## orthorhombic hafnia (HfO2) [Pnma], P_{Hf} center
an ML model of the study of a defect (r2SCAN, against HSE06's band edges) results
remark: further charges may be stable
defect formation enthalpy at mid-gap E_F under the growth conditions most favourable to the defect: 3.0 eV

## CaY8MgS2O18 [P212121], (013) surface, from the bulk band edges
ML-DFT-HSE06 results
ionisation energy: 6.1 eV

## orthorhombic cesium palladium iridium fluoride Cs12PdIr3F28 [Immm]
ML-DFT-r2SCAN results
remark: without LO-TO splitting
maximum zone-center phonon frequency (no LO-TO splitting): 615 cm⁻¹

## amorphous W40Y34Ti26 oxide
ML-r2SCAN with HSE06's shift results
remark: a learned potential made the glass; this method failed a lab check
predicted optical band gap (Tauc): 4.2 eV